compound	space group	theory	remark	result
rhombohedral Zr3W4C7(10-14) slab	R-3m	ML-r²SCAN	-	WF 3.85 eV
Zr(0001) on a Sr-terminated SrZrO3(101) substrate	-	ML-r2SCAN+rVV10	this method failed a lab check	ideal work of separation (W_sep) 1.55 J/m^2